Calculated results with some random noise added

Within approximate HSE06, Ti on Hf's site next to interstitial O in monoclinic HfO2 is found to have a pair binding energy at total charge +2 of 0.85 eV.
Within approximate HSE06, a vacancy of Si next to a vacancy of Si in 4H-SiC (space group P63mc) (remark: v_Si–v_Si(-2) can rearrange into a lower defect; v_Si–v_Si(-3) can rearrange into a lower defect; the host may rearrange around v_Si–v_Si(-3)) is found to have a ε(-2/-3) referenced to the valence band edge of 2.39 eV.